Predictions of a model fitted to DFT

| compound | space group | case | theory | work function [eV] |
|---|---|---|---|---|
| Sc7Ti4N12 | P-1 | (101) surface | ML-r2SCAN | 3.00 |